## Cu5Au2Al12 (Immm)
ML-r2SCAN meta-GGA results
atomization energy per atom: 3.90 eV/atom